Estimated by a model fitted to DFT

Compound; Functional; Remark; Result
rutile-type IrO₂ (101)/rhombohedral LaCuO₂ (112̄0); ML-estimated r2SCAN+rVV10; this method failed a lab check: work of separation; interface separation energy 1.13 J/m2
I4/mcm Ta2Ni(110) on P63/mmc Sr(10-10); ML-estimated r2SCAN+rVV10; -; interface separation energy 2.34 J/m2
tetragonal ZrS (001)/cubic CoSi₂ (110); ML-estimated r2SCAN+rVV10; -; interface separation energy 1.89 J/m2
CuAu(101) on SiO2(110) (rutile structure); ML-estimated r2SCAN+rVV10; this method failed a lab check: a work of adhesion's change between two substrates; work of interfacial separation per unit area 0.7 J/m2
P63/mmc Ru(0001) on Pnma Nb2C(100); ML-estimated r2SCAN+rVV10; -; interface separation energy 4.01 J/m2
Pt (001)/ScB₂ (101̄1) interface; ML-estimated r2SCAN+rVV10; this method has passed no lab check, and failed one on pairs that react; work of interfacial separation per unit area 4.6 J/m2
Pm-3m HoHg(110) on Fm-3m LaN(100); ML-estimated r2SCAN+rVV10; this method failed a lab check: work of separation; interface separation energy 1.54 J/m2
P-421c Pd4S(100) on I4/mmm KAgO(101); ML-estimated r2SCAN+rVV10; this method failed a lab check: work of separation; interface separation energy 1.17 J/m2